Estimates, from a fitted model

# ML-estimated forbidden gap [electron volts]; ML-estimated low-frequency dielectric constant; ML-estimated highest optical phonon frequency [cm^-1]
Mg<sub>1.2</sub>S<sub>0.8</sub>Si = 1.5 15.9 414
Ru0.85Mn0.15O2 = 0.50 16.4 755
cadmium mercury oxide (Cd<sub>0.05</sub>Hg<sub>0.95</sub>O) = 2.2 10.6 605
SrNb2P2O11 = 3.5 22.6 1223
Ni5Se4Br2S12 = 1.1 9.4 459
CaHg<sub>3</sub>(SeCl<sub>2</sub>)<sub>2</sub> = 2.5 13.3 300
elemental fluorine = 6.1 2.82 1108
SmTaPb<sub>4</sub>C<sub>2</sub>O<sub>12</sub> = 3.4 47.2 1367
Zn0.92In0.08S = 3.4 8.8 340
AgSnRhSe4 = 0.63 17.4 245
SrCdGeSe4 (space group Ama2) = 2.5 11.0 291
InAs<sub>0.83</sub>P<sub>0.17</sub> = 0.52 14.9 304
EuSiAg<sub>2</sub>S<sub>4</sub> = 2.3 11.3 503
SiAg<sub>2</sub>S<sub>3</sub> (space group Cc) = 2.7 9.1 584
calcium gadolinium tin oxide (Ca<sub>0.98</sub>Gd<sub>0.02</sub>SnO<sub>3</sub>) = 4.7 15.9 726
lanthanum tantalum niobium oxide (La<sub>3</sub>Ta<sub>0.98</sub>Nb<sub>0.02</sub>O<sub>7</sub>) = 4.2 27.0 815
magnesium cadmium arsenide (Mg<sub>0.5</sub>Cd<sub>2.5</sub>As<sub>2</sub>) = 0.39 25.0 245
tin aluminum oxide (Sn<sub>0.7</sub>Al<sub>0.3</sub>O<sub>2</sub>) = 4.2 11.8 824
tantalum platinum sulfide (Ta<sub>2</sub>PtS<sub>5</sub>) = 0.55 24.3 435
In<sub>2</sub>B(TaO<sub>4</sub>)<sub>3</sub> = 4.3 21.9 1075
GaCr4O8 = 3.2 11.4 725
lead strontium selenide (Pb<sub>0.9</sub>Sr<sub>0.1</sub>Se) = 0.43 212 68.8
strontium silver lead oxide (Sr<sub>9</sub>Ag<sub>6</sub>Pb<sub>3</sub>O<sub>11</sub>) = 2.2 19.2 465
sodium niobium copper sulfide (Na<sub>3</sub>Nb<sub>2</sub>CuS<sub>12</sub>) = 1.7 9.3 506
CeO<sub>4</sub>Ru = 0.77 26.2 683
CaCuSF = 3.2 12.9 362
Y<sub>3</sub>Si<sub>1.2</sub>Ge<sub>0.8</sub>ClTe<sub>8</sub> = 0.9 15.9 421
cerium indium oxide (CeInO<sub>3</sub>) = 2.7 21.2 583
RbPS3 = 2.9 7.3 595
Ba<sub>2</sub>Sb<sub>0.52</sub>As<sub>1.48</sub>S<sub>5</sub> = 2.0 15.5 412
Te<sub>1.4</sub>WSe<sub>0.6</sub> = 0.9 15.4 270
La<sub>2</sub>Ga<sub>0.33</sub>SbS<sub>4.99</sub>Ni<sub>0.01</sub> = 1.8 22.7 372